Q: What does ML-r2SCAN give for IrZnSr (P4332, No. 212)?
A: The visible light transmittance of a 10 nm film is 26.2 %.

Task: estimate the ML-r2SCAN result for Y4NiIn (F-43m).
Answer: visible light transmittance of a 10 nm film 23.0 %